niobium iron antimonide (NbFeSb) in P4/nmm by ML-r²SCAN -> mass density 8.5 g/cc
Ag3RuS8 in Imm2 by ML-r²SCAN -> shear wave velocity 2.2 km/s
Sr8MnWO13 in C2/c by ML-r2SCAN+U -> specific heat capacity at constant volume cV (T = 298 K) 0.42 J/(g K)
GdInTaV5O18 in P1 by ML-r²SCAN -> magnetisation μ0M 0.20 T
Ru2IrO7 in Cc by ML-r2SCAN+rVV10 -> magnetisation μ0M 0.00 T
Cu8SiSe6 in Pmn21 by ML-r2SCAN+rVV10 -> predicted dE_g/d ln V -2.2 eV
Y2Al3Si2AgSe8 in P2/m by ML-r2SCAN+SOC -> conduction-electron spin splitting 0 meV
BaMgSb2O7 in P63/mcm by ML-r²SCAN -> formation energy with SOC -2.2 eV atom⁻¹
BaNa2Li4Mg2Cu3F18 in C2/m by ML-r²SCAN -> C33 115 GPa
strontium indate (SrIn2O4) in P21/c by ML-r²SCAN -> electronic zero-frequency reflectivity R(0) 0.12
Y2Pt4Zn3P in P-4m2 by ML-r²SCAN -> mass density 11 g/cc
Sc22AlGe7Rh14 in P4/mmm, neutral point defect v(Rh), Rh-rich by ML-r²SCAN -> change in total magnetization 0.0 μB
Ti6NbMo2 in P-3m1 by ML-r²SCAN -> interband ε2 at 5 eV 10
Ca2Al3Si10 in Pnma by ML-r²SCAN -> Poisson ratio 0.24
Ti3BPt2GaSn2 in Amm2 by ML-r²SCAN -> ρλ along the worst axis 61 ×10⁻¹⁶ Ω m²
SbCo2Ir in Cmcm by ML-r²SCAN -> C66 70 GPa